Bi5CuS8 (space group F-43m), (110) surface; an ML model of the study of adsorption in HSE06+D4 (starting from r2SCAN+rVV10's structures); E_ads of CO (HSE06+D4) -0.48 eV
AgAsHgS3 (space group Cc); ML-r2SCAN+rVV10; electron effective mass m* 0.44 m0
Mg2Nb2O7 (space group Fd-3m), (110) surface plane; ML-r2SCAN+rVV10; IP 6.39 eV
Ba2ScCu3O7 (space group Pmmm), O migration by the vacancy mechanism, path: the easiest; ML-r2SCAN on a learned potential's paths; migration energy barrier 0.65 eV